Surrogate-model predictions

compound, theory, remark, work of separation [J m⁻²]
LiF(100) [Fm-3m]/Zn2SnO4(001) [Imma] [spinel (100)] junction, ML-predicted r2SCAN+rVV10, -, 0.7
ZrB12(111) [Fm-3m]/MgTiO3(0001) [R-3] junction, ML-predicted r2SCAN+rVV10, this method failed a lab check: work of separation, 1.1
Fm-3m CdF2(110) on Fm-3m Tl2PtCl6(110), ML-predicted r2SCAN+rVV10, -, 0.3
Mo2GaC(10-10) [P63/mmc]/AgInTe2(110) [I-42d] junction, ML-predicted r2SCAN+rVV10, this method failed a lab check: work of separation, 1